Learned estimates of DFT results for possibly hypothetical materials (not calculations).

With an ML model of a dielectric-dependent hybrid+SOC, we obtain for SrGeO3/LaScO3 on KTaO3(001) (remark: this method failed a lab check) an electron barrier from the first layer into the second of 3.95 eV. With ML-r²SCAN, we obtain for the GeBrF (110) surface (P2$_1$3, #198) a surface energy of 0.06 J/m². Calculations on the AlN(0001)/YPd$_3$ interface with ML-r²SCAN with HSE06 band edges (remark: this method failed a lab check) yield an electron barrier of 2.81 eV. With ML-r²SCAN with hybrid band edges, we obtain for InP covered by Hf$_{0.2}$Ti$_{0.8}$O$_2$ (remark: a learned potential made the glass; this method failed a lab check) an electron barrier of 1.36 eV. Calculations on amorphous Ge74Sc26 oxynitride with 35% N with ML-HSE (remark: a learned potential made the glass) yield a predicted gap with tail states of 3.70 eV. Calculations on a-Fe$_{52}$Co$_{32}$B$_{16}$ with ML-r²SCAN (remark: a learned potential made the glass) yield a density of 7.80 g/cm³. With ML-r²SCAN+rVV10 with HSE06 band edges, we obtain for Ni(001) bonded to ZnTiO$_3$(0001) an electron barrier of 1.80 eV. Calculations on thorium nitride chloride (ThNCl) (P4/nmm, #129) with ML-r²SCAN+rVV10 yield a bulk modulus of 94 GPa.